A fitted model's guesses for real and hypothetical materials (not calculations):

When AgRh₄La₂Sb₃ in P4̄m2 is calculated with ML-r2SCAN, the stiffness coefficient c12 is 88 GPa.

When C₁₀H₆CuN₄CoS₄ in P4₂/mmc is calculated with ML-r2SCAN+rVV10, the stiffness coefficient c12 is 15 GPa.

When CaSnI4 in Pnn2 is calculated with ML-r2SCAN+rVV10 and r2SCAN, the stiffness coefficient c12 is 10 GPa.

We ran ML-r2SCAN on AgPt₅Ba₁₂ in C2/m and found that its stiffness coefficient c12 is 10 GPa.

We ran ML-r2SCAN on BeAs₄ in P4₁2₁2 and found that its stiffness coefficient c12 is 31 GPa.

When NbSr₃O₆ in R3̄ is calculated with ML-r2SCAN, the stiffness coefficient c12 is 78 GPa.

We ran ML-r2SCAN on Al₂AuSc₂ in P4/mbm and found that its stiffness coefficient c12 is 65 GPa.

When Zn₃Au₂Sc₂ in P2₁2₁2₁ is calculated with ML-r2SCAN, the stiffness coefficient c12 is 82 GPa.

When Ni₃ZnAl₄Ti₁₂Zr₄ in Cmmm is calculated with ML-r2SCAN, the stiffness coefficient c12 is 84 GPa.

When Al₁₂Ag₁₆Sc in I4̄3m is calculated with ML-r2SCAN, the stiffness coefficient c12 is 79 GPa.

We ran ML-r2SCAN on InAg₂YS₄ in P3̄m1 and found that its stiffness coefficient c12 is 49 GPa.

We ran ML-r2SCAN on Ge₂WO₅ in Immm and found that its stiffness coefficient c12 is 46 GPa.

We ran ML-r2SCAN on Os₂SrO₆ in P3̄1m and found that its stiffness coefficient c12 is 122 GPa.

When Fe₂CuPd₄Sr in C2 is calculated with ML-r2SCAN, the stiffness coefficient c12 is 87 GPa.

We ran ML-r2SCAN+rVV10 on AgYSrSe₃ in P2₁/m and found that its stiffness coefficient c12 is 32 GPa.

We ran ML-r2SCAN on GaSc₂SbO₇ in Imma and found that its stiffness coefficient c12 is 123 GPa.

When Ga₆Al₃Ca₈H₇ in F4̄3m is calculated with ML-r2SCAN, the stiffness coefficient c12 is 22 GPa.

When SrPaAg8B2 in P6/mmm is calculated with ML-r2SCAN, the stiffness coefficient c12 is 67 GPa.

When CoMgBO₄ in Cmcm is calculated with ML-r2SCAN+U, the stiffness coefficient c12 is 71 GPa.

We ran ML-r2SCAN on Ti₃C₂N in P3̄m1 and found that its stiffness coefficient c12 is 136 GPa.

When Ga₃PdSr in Cmcm is calculated with ML-r2SCAN, the stiffness coefficient c12 is 45 GPa.

When Si2Ir2N2O5 in P1 is calculated with ML-r2SCAN, the stiffness coefficient c12 is 103 GPa.

When W₅Ti₂ in R3̄m is calculated with ML-r2SCAN, the stiffness coefficient c12 is 194 GPa.

We ran ML-r2SCAN on Zn₆CuCa₁₂ in Im3̄ and found that its stiffness coefficient c12 is 19 GPa.